Calculated results with some random noise added

approximate HSE06 predicts that a F interstitial beside B substituting for C in 4H-SiC has a thermodynamic charge transition level (+1/0) from the valence band of 0.48 eV. approximate HSE06 predicts that a complex of substitutional Zr on the Hf site and one Cu atom in an interstitial position at nearest-neighbour separation in monoclinic HfO2 has a location of ε(+3/+2) above the valence band edge of 0.55 eV. approximate HSE06 gives nitrogen substituting for carbon in diamond a +1/0 level, VBM-referenced of 2.94 eV. approximate HSE06 predicts that nitrogen in place of one oxygen atom next to titanium in place of one hafnium atom in HfZrO4 (Pc) (an ordered alloy) has a ε(-1/-2) referenced to the valence band edge of 4.38 eV. approximate HSE06 gives N substituting for O in the first coordination shell of Al occupying one In site in bixbyite In2O3 (remark: the host may rearrange around Al_In–N_O(+3)) an energy of the +3/+2 transition above the valence band top of 1.48 eV. approximate HSE06 gives the C_O-Fe_Ga pair in β-Ga2O3 a ε(-1/-2) referenced to the valence band edge of 4.2 eV. approximate HSE06 predicts that Zr at a site normally held by Y directly beside an extra O atom between lattice sites in C-type Y2O3 has a transition level above valence band (-1/-2) of 5.39 eV. approximate HSE06 gives the Zr_Al-V_N complex in wurtzite AlN (P63mc) a thermodynamic +1/0 level above the valence band of 3.05 eV. approximate HSE06 gives the N_O-S_O pair in α-quartz SiO2 (remark: the host may rearrange around N_O–S_O(+3); N_O–S_O(+3) may not be converged; the host may rearrange around N_O–S_O(+2)) a transition level above valence band (+3/+2) of 0.04 eV. approximate HSE06 predicts that a nearest-neighbor pair of calcium substituting for aluminum and carbon at an aluminum site in α-Al2O3 (remark: C_Al–Ca_Al(-4) has rearranged away from the named sites; the host may rearrange around C_Al–Ca_Al(-4); C_Al–Ca_Al(-4) may not be converged; C_Al–Ca_Al(-6) can rearrange into a lower defect; C_Al–Ca_Al(-6) has rearranged away from the named sites; the host may rearrange around C_Al–Ca_Al(-6); C_Al–Ca_Al(-6) may not be converged) has a -4/-6 level, VBM-referenced of 7.32 eV. approximate HSE06 predicts that a Mn_i interstitial in c-Si has a transition level above valence band (+2/+1) of 0.51 eV. approximate HSE06 gives a missing silicon atom in hafnon, HfSiO4 (remark: v_Si(0) can rearrange into a lower defect; v_Si can rearrange into a lower defect) a transition level above valence band (0/-1) of 2.54 eV. approximate HSE06 gives the As_N-As_N pair in wurtzite GaN a transition level above valence band (+2/+1) of 1.41 eV. approximate HSE06 predicts that C on the S site beside C on the S site in bulk 2H-MoS2 has a transition level above valence band (0/-1) of 0.42 eV. approximate HSE06 gives an interstitial O atom and a single C atom replacing Si side by side in β-Si3N4 (remark: C_Si–O_i(-4) can rearrange into a lower defect; some electrons of C_Si–O_i(-4) may be the host's own; C_Si–O_i(-4) may not be converged; C_Si–O_i can rearrange into a lower defect) a ε(-2/-4) referenced to the valence band edge of 5.16 eV. approximate HSE06 gives the germanium vacancy next to a vacant oxygen site in rutile GeO2 (remark: v_Ge–v_O(+2) can rearrange into a lower defect; the host may rearrange around v_Ge–v_O(+2); a lower state of v_Ge–v_O(+2) may be missing; the host may rearrange around v_Ge–v_O(+1); v_Ge–v_O can rearrange into a lower defect) a thermodynamic charge transition level (+2/+1) from the valence band of 1.06 eV.